Values estimated by a neural network for real and hypothetical materials (not first-principles results).

- GaAs/GaAs1−xSbx (x = 0.6875) heterostructure, (110) orientation, at the in-plane lattice constant of InP: ML-HSE06 + spin-orbit coupling (remark: this method failed a lab check) valence band offset (GaAs relative to GaAs0.3125Sb0.6875) -0.47 eV
- Cmcm SnSe(010) on I4/mmm Ba2PbO4(001): ML-r2SCAN+rVV10 with HSE06 band edges valence band offset (SnSe relative to Ba2PbO4) 2.32 eV